# Predictions of a model fitted to DFT for possibly hypothetical materials

| formula | method | remark | work of separation [J/m²] |
|---|---|---|---|
| body-centered cubic W(110)/orthorhombic Si2N2O(100) interface, coincidence cell 3 | ML-r2SCAN+rVV10 | this method failed a lab check | 3.33 |
| cubic Mg2Si(110)/cubic SnTe(100) interface, coincidence cell 2 | ML-r2SCAN+rVV10 | this method failed a lab check | 0.86 |
| monoclinic CaGa4O7(110)/InSe(0001) (P63/mmc) interface | ML-r2SCAN+rVV10 | this method failed a lab check | 0.37 |
| cubic Sc3InN(110)/orthorhombic As2O5(100) interface | ML-r2SCAN+rVV10 | this method failed a lab check | 5.74 |
| cubic NaCl(110)/orthorhombic SrV2O6(001) interface | ML-r2SCAN+rVV10 | this method failed a lab check | 0.53 |
| hexagonal Hf(0001)/hexagonal WB2(0001) interface | ML-r2SCAN+rVV10 | this method failed a lab check | 5.99 |
| I41/amd Sn(101) on F-43m ScNiSb(110) | ML-r2SCAN+rVV10 | this method failed a lab check | 1.61 |
| hexagonal K3P(0001)/rhombohedral LaAlO3(0001) interface | ML-r2SCAN+rVV10 | this method failed a lab check | 0.72 |